Formula & Symmetry & Case & Functional & WF [eV] \\
\hline
dimolybdenum phosphide & P2$_{1}$/m & (011) surface plane & ML-DFT-PBEsol & 4.4 \\
BiSc$_{2}$ & I4/mmm & (110) surface plane & ML-DFT-r2SCAN & 3.4 \\
AgPd$_{2}$ & P$\bar{3}$m1 & (10$\bar{1}$0) surface plane & ML-r2SCAN+rVV10 & 4.9 \\
RuLaSb$_{2}$ & P2$_{1}$2$_{1}$2$_{1}$ & (013) surface plane & ML-DFT-r2SCAN & 3.9 \\